# Surrogate-model predictions for materials that may not exist

We ran ML-DFT-r2SCAN on Sc2PtSb [Amm2] and found that its highest plasma frequency is 4.43 eV.
When Zr$_{0.57}$Cu$_{0.2}$Fe$_{0.17}$Ta$_{0.06}$ metallic glass is calculated with ML-DFT-r2SCAN (remark: a learned potential made the glass), the mean bond length is 2.984 Å.